Neural-network predictions for possibly hypothetical materials (not simulated directly)

cubic Ar(110)/orthorhombic NiSi(111), lattice match 4 by ML-r2SCAN+rVV10 (remark: this method failed a lab check) -> interface separation energy 0.21 J m⁻²
Fr₁₀Li₂Lu₂Sn₃I₃₀ (Fm3̄m, no. 225) by ML-DFT-HSE06 -> estimated band-gap energy 1.16 eV